Estimated by a model fitted to DFT

Compound, Method, Remark, Work of separation [J/m²]
cubic ScSe (100)/tetragonal FePt (100) interface, ML-r2SCAN+rVV10, -, 2.35
L21 Co2MnSn (111)/wurtz-stannite Cu2CdSiS4 (010) interface, ML-r2SCAN+rVV10, this method failed a lab check: work of separation, 1.94